Surrogate-model predictions

Fm-3m KBr(100) on Pnma Cd2GeAs4(001) was studied in ML-r²SCAN+rVV10, where its work of separation equals 0.23 J/m².
Pm-3m TmAu(110) on Fm-3m Al(110) was studied in ML-r²SCAN+rVV10, where its work of separation equals 2.28 J/m².
the cubic LaS(100)/cubic ZrN(100) interface was studied in ML-r²SCAN+rVV10, where its work of separation equals 1.04 J/m².
Within ML-r²SCAN+rVV10, the antifluorite Ir₂P(111)/tetragonal KN₃(100) interface (remark: this method failed a lab check: work of separation) is found to have a work of separation of 0.88 J/m².
the Co2Si-type Ni₂Ge(100)/orthorhombic Zr₂Se(100) interface was studied in ML-r²SCAN+rVV10, where its work of separation equals 2.1 J/m².
Within ML-r²SCAN+rVV10, the cubic TiW(110) [bcc (110)]/orthorhombic Ti₃B₄(001) interface is found to have a work of separation of 3.51 J/m².
Within ML-r²SCAN+rVV10, the tetragonal WSi₂(101)/hexagonal ZrB₂(112̄0) interface is found to have a work of separation of 3.55 J/m².
Within ML-r²SCAN+rVV10, Cd(0001) on Ti2N(111) (anti-rutile structure) (remark: this method has passed no lab check, and failed one on pairs that react) is found to have a work of separation of 1.71 J/m².
P63/mmc Er(0001) on Fm-3m HfN(100) was studied in ML-r²SCAN+rVV10, where its work of separation equals 2.48 J/m².
Within ML-r²SCAN+rVV10, the monoclinic ScTaO₄(110)/cubic Sc₄C₃(110) interface is found to have a work of separation of 2.44 J/m².
Within ML-r²SCAN+rVV10, the CrB-type NiB(010)/hexagonal YSi₂(101̄1) interface is found to have a work of separation of 2.07 J/m².
Within ML-r²SCAN+rVV10, Pb(111) on SiO2(001) (α-cristobalite structure) (remark: this method failed a lab check: a work of adhesion's change between two substrates) is found to have a work of separation of 0.85 J/m².
the Ca(001)/CaMoO₄(001) interface was studied in ML-r²SCAN+rVV10 (remark: this method failed a lab check: a work of adhesion's change between two substrates), where its work of separation equals 1.39 J/m².
Fm-3m LiBr(110) on Ia-3 Gd2O3(110) was studied in ML-r²SCAN+rVV10, where its work of separation equals 0.88 J/m².
Within ML-r²SCAN+rVV10, Cmcm ZrSi2(021) on Ibam Ba2ZnBi2(011) (remark: this method failed a lab check: work of separation) is found to have a work of separation of 1.28 J/m².
Within ML-r²SCAN+rVV10, Pnnm CaBr2(110) on P21/c LaTaO4(001) is found to have a work of separation of 0.6 J/m².
Within ML-r²SCAN+rVV10, the cubic K₂SiF₆(110)/rhombohedral CuAlO₂(011̄2) interface is found to have a work of separation of 0.32 J/m².
the rhombohedral PdCoO₂(011̄5)/sillenite-type Bi₁₂GeO₂₀(100) interface was studied in ML-r²SCAN+rVV10 (remark: this method failed a lab check: work of separation), where its work of separation equals 1.52 J/m².
Within ML-r²SCAN+rVV10, the orthorhombic YCrO₃(001)/orthorhombic Si₂N₂O(100) interface is found to have a work of separation of 3.35 J/m².
Within ML-r²SCAN+rVV10, the tetragonal CrO₂(110)/hexagonal GaS(0001) interface (remark: this method failed a lab check: work of separation) is found to have a work of separation of 0.48 J/m².
Within ML-r²SCAN+rVV10, CoAl(110) on MgB-ended MgB2(10−14) (aluminium diboride structure) (remark: this method has passed no lab check, and failed one on pairs that react) is found to have a work of separation of 2.6 J/m².
P42/ncm AuBr(001) on P21/m V2O5(001) was studied in ML-r²SCAN+rVV10, where its work of separation equals 0.19 J/m².
Within ML-r²SCAN+rVV10, the L12 NbRh₃(100)/scheelite-type SrZnF₄(001) interface (remark: this method failed a lab check: work of separation) is found to have a work of separation of 1.65 J/m².
the 3C-Ag(100)/tetragonal LaCuOS(001) interface was studied in ML-r²SCAN+rVV10 (remark: this method failed a lab check: work of separation), where its work of separation equals 1.69 J/m².